# ML estimates (not simulated directly)

Mn3CoFe2Al3 (Amm2), (111) surface
functional: ML-r²SCAN
specific surface energy: 1.99 J/m2

tetragonal boron arsenate (100)/tetragonal barium triselenide (100)
functional: ML-r2SCAN+rVV10 with HSE06 band edges
VBO (BAsO4 relative to BaSe3): -4.58 eV